Estimated by a model fitted to DFT

1. rock-salt MgO, P on O's site next to Sb on Mg's site: estimated HSE06 binding energy of the -2 complex 0.68 eV
2. beta-Si3N4, B at a site normally held by Si paired with one Be atom in place of a host Si atom at nearest-neighbour distance: ML-HSE06 (remark: shallow levels aren't counted) -1/-2 ionization level above the VBM 1.69 eV
3. monoclinic ZrO2, complex of Fe on the Zr site and Hf in place of one Zr atom: ML-estimated HSE06 (remark: shallow levels aren't counted) 0/-1 transition level relative to the CBM (downward) 3.95 eV
4. 2H-MoS2 in P63/mmc, nearest-neighbor pair of interstitial Na and a Ta_Mo substitution: ML-estimated HSE06 charge-neutral pair binding energy 1.82 eV